Approximate values from a learned model for materials that may not exist.

crystal; symmetry; system; theory; remark; result
Li15MgZnIn7Ge8; P4/nmm, No. 129; -; ML-DFT-r2SCAN; -; Young's modulus 75 GPa
SrCaBi4As4O18; Pnma; -; ML-r2SCAN shifted to the HSE06 gap; -; RI at 589 nm (along c) 2.03
Y2TeS2; Immm, No. 71; neutral Y vacancy defect (VY), at the Y-rich extreme; ML-DFT-r2SCAN; -; change in net magnetic moment 1.11 Bohr magnetons
Hf3ZnCo3Cu2Sn; Fm-3m, No. 225; -; ML-DFT-r2SCAN; -; C12 105 GPa
amorphous Al60Si40 oxynitride with 42% N; -; -; ML-r2SCAN+rVV10; a learned potential made the glass; average cation coordination 4.20
ZrCoNiZn; F-43m, No. 216; -; ML-DFT-r2SCAN; -; real part of the dielectric constant at a wavelength of 633 nm 3.1
F-43m AlSb(110) on R-3m RbHoSe2(10-14); -; -; ML-r2SCAN+rVV10 with HSE06 band edges; 4f levels left out; band offset CBM(AlSb) − CBM(RbHoSe2) 0.02 eV
MgNbTaO6; P-31c, No. 163; -; ML-DFT-r2SCAN; -; θ_D (from mean phonon frequency) 734 K
amorphous BAlSiON (14.8 at.% B, 14.4 at.% Al, 10.8 at.% Si, 49.9 at.% O and 10.2 at.% N); -; -; ML-r2SCAN+rVV10; a learned potential made the glass; average cation coordination 3.73
V2Ga3; I41/a, No. 88; -; ML-DFT-r2SCAN; -; C13 69 GPa
BaBiVO5; P-1, No. 2; -; ML-DFT-r2SCAN; -; average LO phonon energy 47.2 meV
CsInGeO4; Imm2, No. 44; -; ML-DFT-r2SCAN; -; volume per atom 19.7 A^3/atom
NaAcN2H2; Cm, No. 8; -; ML-DFT-r2SCAN; -; minimum lattice thermal conductivity 0.761 W m⁻¹ K⁻¹
Cd2BeSe3; Imm2; -; ML-r2SCAN+rVV10 and r2SCAN; -; maximum piezoelectric coupling k² for the thickness mode 0.29 %
TiPt5Si; P4/mmm; -; ML-DFT-r2SCAN; -; volume-normalized absorption cross section of a small nanosphere in water (700–1350 nm) 2.07 μm²/μm³
MgMoPd2; P4/mmm; -; ML-DFT-r2SCAN; -; Q_LSP (−ε′/ε″) at 633 nm 0.27